Bi3CdTh5Ba9As7 [R3m] was studied in ML-r2SCAN+rVV10, where its crystallographic density Dx equals 6.92 g/cc. Within ML-r2SCAN+rVV10, CuBa6Sb2 [Fm-3m] is found to have a crystallographic density Dx of 4.99 g/cc. Hg3K2CsSbAs2S9 [P2_1/c] was studied in ML-r2SCAN+rVV10, where its crystallographic density Dx equals 4.59 g/cc. K3CsMg2Sn2 [Ama2] was studied in ML-r²SCAN, where its crystallographic density Dx equals 2.67 g/cc. TiSr3K8P6 [P4_2mc] was studied in ML-r²SCAN, where its crystallographic density Dx equals 2.36 g/cc. PtNiGaCd8Be2 [F-43m] was studied in ML-r²SCAN, where its crystallographic density Dx equals 8.74 g/cc. PuGaLaO6 [P312] was studied in ML-r2SCAN+U, where its crystallographic density Dx equals 7.05 g/cc. Within ML-r²SCAN, CoNb6Ti2 [P-1] is found to have a crystallographic density Dx of 7.84 g/cc. Tc2HgLaO8 [P-3m1] was studied in ML-r2SCAN+rVV10, where its crystallographic density Dx equals 4.55 g/cc. NbSiVO6 [P4_2nm] was studied in ML-r2SCAN+U, where its crystallographic density Dx equals 4.97 g/cc. WBiSrKSe6 [P2_1] was studied in ML-r²SCAN, where its crystallographic density Dx equals 5.43 g/cc. UCe2Rb6N6 [P-31m] was studied in ML-r²SCAN, where its crystallographic density Dx equals 4.55 g/cc. Cs2LuYO4 [I-4m2] was studied in ML-PBE0, where its crystallographic density Dx equals 6.42 g/cc. Within ML-r²SCAN, Hg6Sn7Ce14Te30 [P6_3/mmc] is found to have a crystallographic density Dx of 6.44 g/cc. Within ML-r²SCAN, In2GaBa [R3m] is found to have a crystallographic density Dx of 5.97 g/cc. Within ML-r²SCAN, Co5Hf4Cd [P4/mmm] is found to have a crystallographic density Dx of 11.9 g/cc.